| compound | symmetry | functional | valence-band hole effective mass [m_e] |
|---|---|---|---|
| Mg4TiN4 | P-1 | ML-r2SCAN+rVV10 | 2.51 |
| La2NdSe2SF3 | P4/nmm | ML-DFT-r2SCAN | 0.70 |
| Na4HgSi2Te6 | C2 | ML-DFT-r2SCAN | 1.50 |
| Sr6Sc3InO12 | P-62m | ML-DFT-r2SCAN | 3.5 |
| AgC12N2H8Br | Pmmn | ML-r2SCAN+rVV10 | 1.95 |
| Cd2SeS | Pbca | ML-DFT-r2SCAN | 1.00 |
| Na2LiAlAs2 | Ibam | ML-DFT-r2SCAN | 0.81 |
| Ba4As2ICl | P2/m | ML-r2SCAN+rVV10 | 3.5 |
| SrAg2SnSe2Te2 | P1 | ML-r2SCAN+rVV10 | 0.40 |
| CaSn6Os2F6 | C2 | ML-DFT-r2SCAN | 2.19 |
| Li3ScO3 | P-31m | ML-DFT-r2SCAN | 1.85 |
| C14H11CsO4 | C2/c | ML-r2SCAN+rVV10 | 11.2 |